Estimates for ideal, clean interfaces

We ran surrogate r²SCAN+rVV10 on a Ni(100)/Co2Si(001) junction and found that its work of separation is 4.58 J m⁻².
When I4/mmm NbPd3(001) on R-3m KSmS2(10-11) is calculated with surrogate r²SCAN+rVV10 (remark: this method failed a lab check: work of separation), the work of separation is 1.26 J m⁻².
We ran surrogate r²SCAN+rVV10 on a ScPd3(111)/Ba2PCl(0001) junction (remark: this method failed a lab check: work of separation) and found that its work of separation is 0.83 J m⁻².
When a KI(100)/Cu3VSe4(100) junction is calculated with surrogate r²SCAN+rVV10, the work of separation is 0.5 J m⁻².
We ran surrogate r²SCAN+rVV10 on P63/mmc Ti2AlN(0001) on P-6m2 WC(10-11) and found that its work of separation is 5.1 J m⁻².
When a Fe3Si(111)/Cr2AlC(0001) junction is calculated with surrogate r²SCAN+rVV10, the work of separation is 4.89 J m⁻².
We ran surrogate r²SCAN+rVV10 on Im-3m Nb(110) on Cmcm BaPd(111) and found that its work of separation is 2.11 J m⁻².
When a PbClF(001)/TlBr(110) junction is calculated with surrogate r²SCAN+rVV10, the work of separation is 0.28 J m⁻².